ML-r2SCAN with HSE06's shift gives amorphous 32.5Al₂O₃-60.9HfO₂-6.6SrO (mol%) (remark: a learned potential made the glass; this method failed a lab check) a predicted Tauc gap of 5.74 eV.
ML-r2SCAN with HSE06's shift predicts that amorphous Zr₀.₇₅Si₀.₁₅Mg₀.₁O₁.₃₈₂N₀.₃₄₅ (remark: a learned potential made the glass; this method failed a lab check) has a predicted Tauc gap of 3.85 eV.
ML-r2SCAN with HSE06's shift predicts that amorphous Ge22P5Te73 (remark: a learned potential made the glass; this method failed a lab check) has a predicted Tauc gap of 0.57 eV.
ML-r2SCAN with HSE06's shift predicts that amorphous 67HfO₂-33PbO (mol%) (remark: a learned potential made the glass; this method failed a lab check) has a predicted Tauc gap of 3.60 eV.
ML-r2SCAN with HSE06's shift predicts that amorphous Si45Zr31Ba24 oxide (remark: a learned potential made the glass; this method failed a lab check) has a predicted Tauc gap of 5.68 eV.
ML-r2SCAN with HSE06's shift gives amorphous Ag₆₇Ga₁₂Se₂₁ (remark: a learned potential made the glass; this method failed a lab check) a predicted Tauc gap of 1.44 eV.
ML-r2SCAN with HSE06's shift gives amorphous Ge₂₆Te₂₇In₁₂Se₃₅ (remark: a learned potential made the glass; this method failed a lab check) a predicted Tauc gap of 0.84 eV.
ML-r2SCAN with HSE06's shift gives amorphous 81In₂O₃·19Y₂O₃ (remark: a learned potential made the glass; this method failed a lab check) a predicted Tauc gap of 2.39 eV.